ML estimates for materials that may not exist (not calculations):

When Zn2(BO3)(OH) in Pbca is calculated with ML-r2SCAN meta-GGA, the effective mass (holes) is 5 mₑ.

We ran ML-r2SCAN meta-GGA on Cs2RbTiOF5 in I4mm and found that its effective mass (holes) is 8 mₑ.

We ran ML-r2SCAN+rVV10 on RbBBr4 in Cmcm and found that its effective mass (holes) is 2.8 mₑ.

We ran ML-r2SCAN meta-GGA on K24Tb7TlF48 in P21/c and found that its effective mass (holes) is 44 mₑ.

We ran ML-r2SCAN meta-GGA on Tl2Cd2PtSe5O18 in P212121 and found that its effective mass (holes) is 17 mₑ.

When Fr2NaP in P63/mmc is calculated with ML-r2SCAN+rVV10, the effective mass (holes) is 2.3 mₑ.

When C14H16AlNS2 in P-1 is calculated with ML-r2SCAN+rVV10, the effective mass (holes) is 7 mₑ.

We ran ML-r2SCAN+U on Cs3Mo2O8 in P1 and found that its effective mass (holes) is 24 mₑ.

We ran ML-r2SCAN meta-GGA on Mg5Nb4O15 in P-3c1 and found that its effective mass (holes) is 4 mₑ.

When K2Cu2TiSe4 in C222 is calculated with ML-r2SCAN+rVV10, the effective mass (holes) is 1.1 mₑ.

We ran ML-r2SCAN+rVV10 on LaAu3S3 in P2/c and found that its effective mass (holes) is 0.7 mₑ.

We ran ML-r2SCAN+rVV10 on BaSr3In2O6Cl2 in Pm and found that its effective mass (holes) is 1.5 mₑ.